Surrogate-model predictions

Within ML-predicted r2SCAN+rVV10, Cu3Au(111) on TiC(001) (rock salt structure) (remark: this method has passed no lab check, and failed one on pairs that react) is found to have a reversible work per unit area to separate the interface into two free surfaces of 2.1 J/m². Within ML-predicted r2SCAN+rVV10, tetragonal TiAl (110) grown on tetragonal SrGa4 (101) is found to have a work per unit area to separate the interface into two free surfaces of 2.3 J/m². cubic LaPt2 (111) grown on tetragonal FePt (101) was studied in ML-predicted r2SCAN+rVV10, where its work per unit area to separate the interface into two free surfaces equals 3.1 J/m². a Li (110)/polar orthorhombic hafnia-structured HfO2 (210) stack was studied in ML-predicted r2SCAN+rVV10 (remark: this method failed a lab check: a work of adhesion's change between two substrates), where its reversible work per unit area to separate the interface into two free surfaces equals 1.5 J/m². Within ML-predicted r2SCAN+rVV10, monoclinic Ga2O3 (100) grown on rhombohedral Bi2GeTe4 (0001) is found to have a work per unit area to separate the interface into two free surfaces of 0.3 J/m². A15 W (100) grown on defect chalcopyrite ZnAl2Se4 (100) was studied in ML-predicted r2SCAN+rVV10 (remark: this method failed a lab check: work of separation), where its work per unit area to separate the interface into two free surfaces equals 1.7 J/m². Within ML-predicted r2SCAN+rVV10, CaF2-type NiSi2 (111) grown on α-V3S (100) is found to have a work per unit area to separate the interface into two free surfaces of 3 J/m². Within ML-predicted r2SCAN+rVV10, a Rh (111)/rutile-structured SiO2 (100) stack (remark: this method failed a lab check: a work of adhesion's change between two substrates) is found to have a reversible work per unit area to separate the interface into two free surfaces of 0.4 J/m². Fm-3m PtIn2(110) on Fm-3m Ir(100) was studied in ML-predicted r2SCAN+rVV10, where its work per unit area to separate the interface into two free surfaces equals 3.6 J/m². Pnma PdGe(011) on Pnma ZrGe(001) was studied in ML-predicted r2SCAN+rVV10, where its work per unit area to separate the interface into two free surfaces equals 1.9 J/m². rhombohedral Ti5Al2C3 (0001) grown on tetragonal Ca2ZnN2 (001) was studied in ML-predicted r2SCAN+rVV10 (remark: this method failed a lab check: work of separation), where its work per unit area to separate the interface into two free surfaces equals 3.6 J/m². Within ML-predicted r2SCAN+rVV10, Fm-3m Ca(111) on Pa-3 PdSb2(100) is found to have a work per unit area to separate the interface into two free surfaces of 2 J/m². face-centered cubic Ag (110) grown on cubic SrZrO3 (100) was studied in ML-predicted r2SCAN+rVV10 (remark: this method failed a lab check: work of separation), where its work per unit area to separate the interface into two free surfaces equals 1.1 J/m². Within ML-predicted r2SCAN+rVV10, rhombohedral RbErO2 (10-14) grown on rhombohedral RbSmS2 (10-14) is found to have a work per unit area to separate the interface into two free surfaces of 0.6 J/m². Within ML-predicted r2SCAN+rVV10, rhombohedral Ti8C5 (01-12) grown on hexagonal TiB2 (10-12) is found to have a work per unit area to separate the interface into two free surfaces of 4.2 J/m². Within ML-predicted r2SCAN+rVV10, Cmce CoGe2(110) on P-3m1 TiS2(0001) (remark: this method failed a lab check: work of separation) is found to have a work per unit area to separate the interface into two free surfaces of 1.2 J/m². F-43m InP(111)A on C2/m As2Te3(001) was studied in ML-predicted r2SCAN+rVV10, where its work per unit area to separate the interface into two free surfaces equals 0.6 J/m². Within ML-predicted r2SCAN+rVV10, I4/mcm Ta2Si(112) on P63/mmc Na3P(10-10) (remark: this method failed a lab check: work of separation) is found to have a work per unit area to separate the interface into two free surfaces of 2 J/m². P63/mmc WSe2(0001) on P4/nmm LaOF(001) was studied in ML-predicted r2SCAN+rVV10, where its work per unit area to separate the interface into two free surfaces equals 0.3 J/m². Within ML-predicted r2SCAN+rVV10, P42/mnm RuO2(110) on Cmcm NbB(010) is found to have a work per unit area to separate the interface into two free surfaces of 5.4 J/m². Within ML-predicted r2SCAN+rVV10, tetragonal Cu2S (102) grown on cubic ThO2 (111) is found to have a work per unit area to separate the interface into two free surfaces of 0.9 J/m². Within ML-predicted r2SCAN+rVV10, Fm-3m InTe(110) on I-42d CuPN2(101) (remark: this method failed a lab check: work of separation) is found to have a work per unit area to separate the interface into two free surfaces of 1.4 J/m². C2/m TiO(20-1) on P4/mmm TiAl(110) was studied in ML-predicted r2SCAN+rVV10, where its work per unit area to separate the interface into two free surfaces equals 3.1 J/m². Within ML-predicted r2SCAN+rVV10, cubic Cu3Au (111) grown on cubic Sc3InN (100) is found to have a work per unit area to separate the interface into two free surfaces of 2.8 J/m². Within ML-predicted r2SCAN+rVV10, tetragonal Cu2CdSnS4 (001) grown on cubic Co3O4 (100) is found to have a work per unit area to separate the interface into two free surfaces of 1.5 J/m². cubic YZn (100) grown on hexagonal Tm (10-10) was studied in ML-predicted r2SCAN+rVV10, where its work per unit area to separate the interface into two free surfaces equals 2.6 J/m². Within ML-predicted r2SCAN+rVV10, P-31c Ti6O(0001) on Pnma Ru4Si3(010) is found to have a work per unit area to separate the interface into two free surfaces of 5.1 J/m². α-W (111) grown on cubic MgAu (100) was studied in ML-predicted r2SCAN+rVV10, where its work per unit area to separate the interface into two free surfaces equals 3.3 J/m². cubic YB12 (110) grown on hexagonal Mg (0001) was studied in ML-predicted r2SCAN+rVV10, where its work per unit area to separate the interface into two free surfaces equals 2.3 J/m². orthorhombic Nb2B3 (111) grown on orthorhombic BaPd (010) was studied in ML-predicted r2SCAN+rVV10, where its work per unit area to separate the interface into two free surfaces equals 1.8 J/m². Within ML-predicted r2SCAN+rVV10, Pm-3m NdCd(110) on I4/m Zr5Te4(100) is found to have a work per unit area to separate the interface into two free surfaces of 1.3 J/m². Within ML-predicted r2SCAN+rVV10, Cmmm Ta5B6(010) on Fddd TiGe2(001) is found to have a work per unit area to separate the interface into two free surfaces of 3.6 J/m².